Predictions of a model fitted to DFT (not simulated directly):

Ag₆La₄B₅ (100) surface [P4bm] by ML-r²SCAN → work function 3.2 eV